Estimated by a model fitted to DFT

[ML-r2SCAN+rVV10] K(110) on a SnO2(110) (rutile structure) substrate (remark: this method failed a lab check: a work of adhesion's change between two substrates): W_sep = 1.5 J/m²
[ML-r2SCAN+rVV10] Fm-3m Rh(111) on P63/mmc Zr(0001): W_sep = 5.7 J/m²
[ML-r2SCAN+rVV10] Pm-3m TlCl(110) on P63mc ZnO(11-20): W_sep = 0.6 J/m²
[ML-r2SCAN+rVV10] P-421m BaS3(100) on Pnma BaCu2S2(100): W_sep = 0.9 J/m²